Formula & Symmetry & Functional & k-linear conduction-band spin-splitting coefficient [eV Å] \\
\hline
Sr$_{2}$Al$_{2}$Ti$_{2}$O$_{9}$ & Pbcn & ML-r2SCAN+SOC & 0.0000 \\